# Estimates from a network trained on simulations (not calculations)

When Cd2GeP4O14 (C2/c) is calculated with ML-r²SCAN, the me* is 0.52 mₑ.